Machine-learning estimates, not calculations

compound, theory, remark, work of separation [J/m²]
ScRh3(110) deposited on NaInSe2(01-12), surrogate r²SCAN+rVV10, this method failed a lab check: work of separation, 2
SiC(110) (F-43m) deposited on YScO3(100), surrogate r²SCAN+rVV10, -, 2.66
HfSe3(001) deposited on GdAlO3(001), surrogate r²SCAN+rVV10, -, 0.56
P-1 Nb2Se9(001) on C2/m Ga2O3(100), surrogate r²SCAN+rVV10, -, 0.21
Hf(0001) deposited on Lu(0001), surrogate r²SCAN+rVV10, -, 3.29
Ta(110)/LaScO3(010) (orthorhombic perovskite structure), surrogate r²SCAN+rVV10, this method failed a lab check: a work of adhesion's change between two substrates, 2.02
LaMg2(111) deposited on PtSe2(0001), surrogate r²SCAN+rVV10, -, 2.08
BaCO3(100) deposited on GaF3(11-20), surrogate r²SCAN+rVV10, -, 1
Bi2Te3(0001) deposited on Sb2S3(100), surrogate r²SCAN+rVV10, -, 0.2
AuSn(0001) deposited on Ti2N(110), surrogate r²SCAN+rVV10, -, 3.67
NdZn(110) deposited on Pd7Se2(10-1), surrogate r²SCAN+rVV10, -, 3.18
Ir2Si(001) deposited on Co2MnSi(111), surrogate r²SCAN+rVV10, -, 4.32
Im-3m Cr(110) on R-3 MnTiO3(10-14), surrogate r²SCAN+rVV10, this method failed a lab check: work of separation, 2.06
Mo(100) deposited on MnIr(112), surrogate r²SCAN+rVV10, -, 4.58
Pbcn V2C(010) on Fd-3m LaNi2(111), surrogate r²SCAN+rVV10, -, 3.35
MoN(10-10) deposited on PaN(100), surrogate r²SCAN+rVV10, -, 3.52
Zr3GeO8(001) deposited on CaHBr(001), surrogate r²SCAN+rVV10, -, 0.27
hexagonal Co(10-11) deposited on Hf2Te(001), surrogate r²SCAN+rVV10, -, 2.24
TiB(210) deposited on TbZn(100), surrogate r²SCAN+rVV10, -, 3.06
MoB2(10-14) deposited on CrSBr(001), surrogate r²SCAN+rVV10, this method failed a lab check: work of separation, 0.41
ScSe(100) deposited on Zr2InN(0001), surrogate r²SCAN+rVV10, -, 2.16
Si(100) deposited on BiInO3(110), surrogate r²SCAN+rVV10, -, 1.48
HfSiO4(100) deposited on MoSe2(0001), surrogate r²SCAN+rVV10, -, 0.39
In(101) on Y-ended YB2(0001) (aluminium diboride structure), surrogate r²SCAN+rVV10, "this method has passed no lab check, and failed one on pairs that react", 2.13
BaZnO2(10-10) deposited on BaAl2Te4(100), surrogate r²SCAN+rVV10, -, 0.68
R-3c NdAlO3(10-11) on P-31m PbSb2O6(11-20), surrogate r²SCAN+rVV10, -, 1.8
SrMg2Sb2(0001) deposited on Si2N2O(100), surrogate r²SCAN+rVV10, -, 1.7
I4/mmm WSi2(110) on Im-3m Ta(110), surrogate r²SCAN+rVV10, -, 5.27
P4/mbm YB4(110) on Fd-3m Ge(111), surrogate r²SCAN+rVV10, this method failed a lab check: work of separation, 2.91
ZrSi2(001) deposited on PbSe(110), surrogate r²SCAN+rVV10, this method failed a lab check: work of separation, 0.97
Pm-3m YAg(100) on I4/mmm Ca4As2O(001), surrogate r²SCAN+rVV10, this method failed a lab check: work of separation, 1.08
NbAu2(11-20) deposited on Ni3S2(10-11), surrogate r²SCAN+rVV10, -, 2.35